Task: estimate the ML-r2SCAN+rVV10 result for RbErSi2Bi2S9 (space group Pbcm) (at 300 K).
Answer: lattice thermal conductivity 0.66 W/(m K)